Q: What does ML-r2SCAN+rVV10 with HSE06 band edges give for RuAl(110) on TiO2-ended BaTiO3(001) (cubic perovskite structure)?
A: The φ_Bn is 0.11 eV.

Q: What does ML-r2SCAN+rVV10 with HSE06 band edges give for YAlO3(100) with an Al(111) overlayer?
A: The φ_Bn is 2.67 eV.